| Crystal | Symmetry | Method | Remark | Result |
|---|---|---|---|---|
| Ir(111) on Mo2C(101) (ζ-Fe2N structure) | - | ML-r2SCAN+rVV10 | this method failed a lab check | adhesion work (no more than twice the surface energy of the metal) 4.5 J/m^2 |
| PbSr4Se5 | #12 | ML-r2SCAN+rVV10 | - | elastic stiffness constant C66 29 GPa |
| SnHfO4 | #65 | ML-r2SCAN | - | hole effective mass along the c axis 1.9 m₀ |
| Ga10MnMg4 | #191 | ML-r2SCAN | - | longitudinal speed of sound 4.2 km s⁻¹ |
| Au3GaZn4Y9La5 | #11 | ML-r2SCAN | - | color coordinate L* 80 |
| AgAs2F12 | #2 | ML-r2SCAN+rVV10 | - | phonon free energy Fph(600 K) -74 meV/atom |
| RbLi(NO3)2 | I-42d | ML-r2SCAN shifted to the HSE06 gap | - | direct absorption onset at α = 10 μm⁻¹ 6.6 eV |
| V4ZnSiW2 | P-6m2 | ML-r2SCAN | - | elastic stiffness constant C33 339 GPa |